Estimates, from a fitted model

ML-estimated high-frequency dielectric constant
NdCo(OH)4·H2O 3.12
DySbO4 3.82
Rb6Tb4Dy2FeSe13 4.98
PbZr0.37Ti0.63O3 5.8
Tb2Sn9N14 6.8
AlSe 6.3
BrH2I2K 3.23
CdGe2PbPtO9 4.69
Mo2WO6 7.1
EuSClO4 3.16
Be2B6Te9S2 7.5
SrGa2Fe2O7 3.74
MoTe2O9 4.93
RbGa(MoO4)2 3.18
Ca2YbNbO6 4.04
Tb2HfS5 8.3